O₇Sc₂V₂ [P1̄] by ML-r2SCAN+U => θ_Debye 555 K
Bi4Te3Se3 [Cm] by ML-r2SCAN+rVV10 => θ_Debye 164 K
FrIn₁₄NdPo₃₀Ra₇ [P1̄] by ML-r2SCAN+rVV10 => θ_Debye 116 K
Tb2Co3Ge5 [Ibam] by ML-r2SCAN => θ_Debye 342 K